Surrogate-model predictions

[ML-r2SCAN+rVV10] V6C5 (0001) on top of Sb2Te (0001): work of separation = 1.2 J/m²